Estimates from a network trained on simulations for real and hypothetical materials.

[ML-HSE06] ZrHf2SiO8 (space group I-42m, No. 121): estimated bandgap energy = 6.09 eV
[ML-HSE06] V4MoS4 (space group I4/m): estimated bandgap energy = 0.00 eV